ML-r2SCAN+rVV10 with HSE06 band edges predicts that O on As's site in Cs10MgZn5Ag10As12 in P21 (remark: further charges may be stable) has a transition level ε(0/-) measured from the VBM of 0.68 eV.
ML-DD-RSH-CAM predicts that a Tb-for-Cu substitution in AgCu2VTe4 in P-42m (remark: further charges may be stable; 4f levels left out) has a transition level ε(0/-) measured from the VBM of 0.83 eV.
ML-HSE predicts that an Al_Si center in monoclinic MgCu2SiTe3S in Cm (remark: further charges may be stable) has a transition level ε(0/-) measured from the VBM of 0.04 eV.
ML-HSE gives a Sr_S center in tetragonal Sr2N2S in P4_2/mmc (remark: further charges may be stable) a transition level ε(0/-) measured from the VBM of 1.72 eV.
ML-r2SCAN with HSE06 band edges predicts that a Ni_Sb center in monoclinic NaSbS2 in C2/c (remark: further charges may be stable) has a transition level ε(0/-) measured from the VBM of 0.29 eV.
ML-r2SCAN with HSE06 band edges gives a N_O center in γ-LiBO2 (remark: further charges may be stable) a transition level ε(0/-) measured from the VBM of 3.58 eV.
ML-r2SCAN+rVV10 with HSE06 band edges predicts that a Pr_Zn center in leiteite (ZnAs2O4) (remark: further charges may be stable; 4f levels left out) has a transition level ε(0/-) measured from the VBM of 3.73 eV.
ML-r2SCAN+rVV10 with HSE06 band edges predicts that As vacancy in MgFe2As2 in P-4m2 (remark: further charges may be stable) has a transition level ε(0/-) measured from the VBM of 0.63 eV.
ML-DD-RSH-CAM predicts that S vacancy in Cu2SiS3 in Cc (remark: further charges may be stable) has a transition level ε(0/-) measured from the VBM of 2.08 eV.
ML-r2SCAN+rVV10 with HSE06 band edges predicts that a C_As center in monoclinic As2S3 in P2_1/c (remark: further charges may be stable) has a transition level ε(0/-) measured from the VBM of 1.04 eV.
ML-DD-RSH-CAM gives a N_O center in tetragonal SnP2O6 in P-42_1m (remark: further charges may be stable) a transition level ε(0/-) measured from the VBM of 2.13 eV.
ML-r2SCAN with HSE06 band edges predicts that a N_O center in orthorhombic MgSe2O5 in Pbcn (remark: further charges may be stable) has a transition level ε(0/-) measured from the VBM of 1.26 eV.
ML-r2SCAN with HSE06 band edges gives a C_Si center in cubic Y2Si2O7 in Fd-3m (remark: further charges may be stable) a transition level ε(0/-) measured from the VBM of 4.75 eV.
ML-HSE gives a Li_Ra center in tetragonal ZnLa2RaTe5 in I4/mcm (remark: further charges may be stable) a transition level ε(0/-) measured from the VBM of 0.00 eV.
ML-HSE predicts that an O_F center in rhombohedral TiCaF6 in R-3m (remark: further charges may be stable) has a transition level ε(0/-) measured from the VBM of 3.70 eV.
ML-r2SCAN+rVV10 with HSE06 band edges predicts that an O_Te center in monoclinic HgAg2SiTe2S2 in C2 (remark: further charges may be stable) has a transition level ε(0/-) measured from the VBM of 1.10 eV.
ML-HSE gives a Nb_Hf center in monoclinic HfKS2F in P2_1/m (remark: further charges may be stable) a transition level ε(0/-) measured from the VBM of 2.45 eV.
ML-HSE predicts that an Ag_Zn center in monoclinic ZnAg2SiSe4 in Pc (remark: further charges may be stable) has a transition level ε(0/-) measured from the VBM of 0.27 eV.
ML-r2SCAN with HSE06 band edges gives a Li_Sr center in monoclinic SrS2C2N2 in C2/c (remark: further charges may be stable) a transition level ε(0/-) measured from the VBM of 1.29 eV.
ML-DD-RSH-CAM predicts that N on Te's site in Ag2CaGeTe4 in I-42m (remark: further charges may be stable) has a transition level ε(0/-) measured from the VBM of 0.10 eV.
ML-r2SCAN+rVV10 with HSE06 band edges gives a V_N center in monoclinic Pd(C4H4N2)(OCN) in P2_1 (remark: further charges may be stable) a transition level ε(0/-) measured from the VBM of 2.24 eV.
ML-r2SCAN+rVV10 with HSE06 band edges predicts that a Pt_S center in trigonal Li2YBH4S2 in P3 (remark: further charges may be stable) has a transition level ε(0/-) measured from the VBM of 2.50 eV.
ML-DD-RSH-CAM gives an Y_Mg center in rhombohedral Al2MgS4 in R-3m (remark: further charges may be stable) a transition level ε(0/-) measured from the VBM of 3.43 eV.
ML-HSE gives Co on Mg's site in Mg3ZnO4 in Cm (remark: further charges may be stable) a transition level ε(0/-) measured from the VBM of 4.56 eV.